Machine-learning estimates, not calculations

Q: What does ML-r²SCAN+rVV10 give for a cubic TmMg (100)/tetragonal TiGa₃ (001) stack?
A: The work of separation is 3.18 J/m².

Q: What does ML-r²SCAN+rVV10 give for a hexagonal WC (11-20)/hexagonal Al₅C₃N (0001) stack (remark: this method failed a lab check: work of separation)?
A: The work of separation is 2.6 J/m².

Task: estimate the ML-r²SCAN+rVV10 result for a hexagonal Pt₂Si₃ (10-10)/orthorhombic CuSbS₂ (001) stack (remark: this method failed a lab check: work of separation).
Answer: work of separation 1 J/m²

Task: estimate the ML-r²SCAN+rVV10 result for a tetragonal Hf₂Si (101)/cubic NaBr (100) stack (remark: this method failed a lab check: work of separation).
Answer: work of separation 0.69 J/m²

Q: What does ML-r²SCAN+rVV10 give for a cubic ErSb (100)/rutile IrO₂ (100) stack?
A: The work of separation is 2.79 J/m².

Task: estimate the ML-r²SCAN+rVV10 result for a cubic TlBr (110)/SiO₂ (110) (I-42d) stack.
Answer: work of separation 1 J/m²

Q: What does ML-r²SCAN+rVV10 give for a D022 NbGa₃ (112)/rhombohedral SrSn₂As₂ (0001) stack?
A: The work of separation is 1.17 J/m².

Task: estimate the ML-r²SCAN+rVV10 result for a cubic Nb₃Al₂C (100)/tetragonal MoO₂ (001) stack.
Answer: work of separation 3.42 J/m²

Q: What does ML-r²SCAN+rVV10 give for a film of Zn (0001) on PbF₂ (110) (remark: this method failed a lab check: a work of adhesion's change between two substrates)?
A: The work of separation is 0.34 J/m².

Q: What does ML-r²SCAN+rVV10 give for a tetragonal Y₂BiO₂ (101)/tetragonal NbAs (001) stack?
A: The work of separation is 2.18 J/m².

Q: What does ML-r²SCAN+rVV10 give for a cubic C (100)/spinel MgSc₂S₄ (100) stack?
A: The work of separation is 2.43 J/m².

Q: What does ML-r²SCAN+rVV10 give for Fm-3m La(111) on Fm-3m InTe(100)?
A: The work of separation is 1.97 J/m².

Task: estimate the ML-r²SCAN+rVV10 result for a TaN (11-20) (P-6m2)/cubic YbHg (111) stack.
Answer: work of separation 2.39 J/m²

Task: estimate the ML-r²SCAN+rVV10 result for a film of Ce (111) on MgWO₄ (010) (remark: this method failed a lab check: a work of adhesion's change between two substrates).
Answer: work of separation 1.68 J/m²

Task: estimate the ML-r²SCAN+rVV10 result for I4/mcm Hf2Si(001) on P42/mnm MgF2(100) (remark: this method failed a lab check: work of separation).
Answer: work of separation 0.99 J/m²

Q: What does ML-r²SCAN+rVV10 give for a cubic YSe (100)/TiSi₂ (010) (Fddd) stack?
A: The work of separation is 1.53 J/m².